Estimates, from a fitted model

For each compound: ML-estimated Debye temperature [K]; ML-estimated thermal conductivity [W/(m K)]
Zn3Bi2 is 160 1.81
Yb4In6Rh7 is 220 23.9
Yb3WO7 is 390 2.15
RbAlS2 (I-42d, tetragonal) is 230 1.90
Gd(WB)2 is 370 24.8
Ba13Zr2Nb is 110 0.72
CePRh is 270 2.78
Re2Ge3Mo3 (I4/mcm, tetragonal) is 360 9.8
Sm0.9Gd0.1 (P6_3/mmc, hexagonal) is 160 5.9
Co6Ge1.9P1.1 is 400 6.4
Zn12CrCu12Mo2 is 330 21.2
CaPd2In2 (I4/mmm) is 210 45.1
CeCo1.2Si0.8 is 270 9.6
Ag1.9Cu0.1S is 150 0.303
La3Ni1.8522Fe0.0378Sn7 is 240 14.2
Sr0.94Mg0.06 is 150 26.1
Ta0.8Zr0.2 (Im-3m, cubic) is 240 27.8
SrCrFeAs2 is 250 2.75
Fe0.43Ni0.57 is 420 94
NiBr (F-43m, cubic) is 170 14.2
Ir3Bi2 is 190 7.3
LaIrSb3 is 240 5.5
SrNiC2 is 400 5.5
TiIn2 (I4/mmm, tetragonal) is 280 20.8